Estimates, from a fitted model

# ML-estimated modulus of compression [gigapascals]; ML-estimated melting point T_m [kelvin]; ML-estimated hardness [GPa]; ML-estimated average volume per atom [Å³/atom]; ML-estimated thermal conductivity [W/m·K]
C2/c Al2CaGe2O8 = 90 1800 6.7 13.59 3.1
CaMg$_{3}$HfN$_{4}$ = 120 2000 10.6 12.96 3.3
TlCaZn2F7 = 66 1000 2.35 13.95 1.2
CoF$_{0.96}$H$_{1.04}$ = 80 830 3.85 8.49 7.6
YbPd$_{10}$As$_{2}$ = 160 1500 3.61 15.47 16
Li2SmB5O10 = 73 1200 7.5 10.06 2.3
RbPF$_{5}$ = 12 420 1.26 16.38 1.1
Pr4GdAlO9 = 140 2200 7.8 15.13 1.8
La$_{2}$Er$_{3}$Al$_{3}$O$_{12}$ = 160 2100 9.8 12.52 2.8
NiZn$_{3}$ = 110 1100 2.46 13.17 100
Rb2OsCl6 = 15 750 1.07 27.2 0.8
CrFe$_{14}$PbS$_{25}$ = 69 1300 4.06 17.07 3.5
SrMoNi = 66 1200 3.45 21.8 9
Ni4Sb7.84Sn4.16 = 74 960 3.72 22.7 25
BaSi$_{6}$Pb$_{8}$O$_{21}$ = 52 1200 4.40 15.67 1.4
Li2B2 = 67 1400 6.6 10.33 27